Calculated results with some random noise added

Compound  Symmetry  System  Theory  Remark  Result
monoclinic zirconia  P21/c  Sr_Zr-N_O associate  approximate HSE06 hybrid DFT  N_O–Sr_Zr(+5) may not be converged; the host may rearrange around Sr_Zr(0)  binding energy (positive if they attract) (N_O(+5) + Sr_Zr(0) → N_O–Sr_Zr(+5)) 1.32 eV
magnesium oxide  -  N_O-F_O associate  approximate HSE06 hybrid DFT  -  binding energy (positive if they attract) (F_O(+1) + N_O(+1) → F_O–N_O(+2)) -0.34 eV
4H-silicon carbide  -  V_C-V_C associate  approximate HSE06 hybrid DFT  -  binding energy (positive if they attract) (v_C(-1) + v_C(0) → v_C–v_C(-1)) 1.8 eV
ordered ferroelectric HZO  Pc  diffusion of interstitial Zn, doubly positive  approximate r2SCAN meta-GGA  -  migration barrier (along [1 0 0]) 2.15 eV
monoclinic hafnium oxide  P21/c  Cu_i-C_O associate  approximate HSE06 hybrid DFT  a level of C_O–Cu_i may be missing  transition level above valence band (0/-1) 2.88 eV
zinc blende SiGe  F-43m  Sb_Si-B_Si associate, atomically ordered alloy  approximate HSE06 hybrid DFT  B_Si(-1) can rearrange into a lower defect  binding energy (positive if they attract) (between neutral defects) 1.82 eV
gallium nitride  -  Zn_Ga-Mn_Ga associate  approximate HSE06 hybrid DFT  -  binding energy (positive if they attract) (Mn_Ga(+1) + Zn_Ga(-1) → Mn_Ga–Zn_Ga(0)) 0.39 eV
CuAu-I ordered InGaAs2  P-4m2  S on As's site next to Si on In's site, an ordered alloy  approximate HSE06 hybrid DFT  -  binding energy (positive if they attract) (Fermi level at mid-gap) -0.52 eV